According to ML-r2SCAN+rVV10, Re (0001) bonded to ScN (001) (remark: this method failed a lab check) has a work of separation W$_{sep}$ of 2.05 J/m².
According to ML-r2SCAN+rVV10, Tl (0001) bonded to Sc$_{2}$Si$_{2}$O$_{7}$ (110) (remark: this method failed a lab check) has a work of separation W$_{sep}$ of 0.38 J/m².
At the ML-r2SCAN+rVV10 level, Pt (111) bonded to Ti-terminated Ti$_{2}$SnC (0001) (remark: this method failed a lab check) shows a work of separation W$_{sep}$ of 6.14 J/m².
At the ML-r2SCAN+rVV10 level, Ag(001) on Si-ended La2SiO5(010) (X1 oxyorthosilicate structure) (remark: this method failed a lab check) shows a work of separation W$_{sep}$ of 0.67 J/m².
At the ML-r2SCAN+rVV10 level, Rh (001) bonded to Sr-terminated SrMoO$_{3}$ (001) (remark: this method failed a lab check) shows a work of separation W$_{sep}$ of 1.80 J/m².
At the ML-r2SCAN+rVV10 level, Pd(001) on OsB2(110) (ruthenium diboride structure) (remark: this method failed a lab check) shows a work of separation W$_{sep}$ of 4.15 J/m².
At the ML-r2SCAN+rVV10 level, AgMg (110) bonded to SrHfO$_{3}$ (001) (remark: this method failed a lab check) shows a work of separation W$_{sep}$ of 1.22 J/m².
At the ML-r2SCAN+rVV10 level, Sb (0001) bonded to Ti-terminated TiB$_{2}$ (0001) (remark: this method failed a lab check) shows a work of separation W$_{sep}$ of 2.25 J/m².
According to ML-r2SCAN+rVV10, Cu3Au(111) on Ti-ended Ti2SC(0001) (211 MAX structure) (remark: this method failed a lab check) has a work of separation W$_{sep}$ of 4.01 J/m².
According to ML-r2SCAN+rVV10, In (101) bonded to HfGeO$_{4}$ (001) (remark: this method failed a lab check) has a work of separation W$_{sep}$ of 0.46 J/m².
At the ML-r2SCAN+rVV10 level, V (110) bonded to VN (001) (remark: this method failed a lab check) shows a work of separation W$_{sep}$ of 3.66 J/m².
At the ML-r2SCAN+rVV10 level, CuZn (110) bonded to BeO (11−20) (remark: this method failed a lab check) shows a work of separation W$_{sep}$ of 0.50 J/m².
According to ML-r2SCAN+rVV10, Sn(100) on Y2SiO5(−111) (X2 oxyorthosilicate structure) (remark: this method failed a lab check) has a work of separation W$_{sep}$ of 0.66 J/m².
At the ML-r2SCAN+rVV10 level, W (110) bonded to AlF$_{3}$ (10−10) (remark: this method failed a lab check) shows a work of separation W$_{sep}$ of 0.62 J/m².
At the ML-r2SCAN+rVV10 level, Na(110) on C-ended W2C(110) (ζ-Fe2N structure) (remark: this method failed a lab check) shows a work of separation W$_{sep}$ of 1.50 J/m².
According to ML-r2SCAN+rVV10, Na(110) on ZrSi2(001) (C49 structure) (remark: this method failed a lab check) has a work of separation W$_{sep}$ of 1.16 J/m².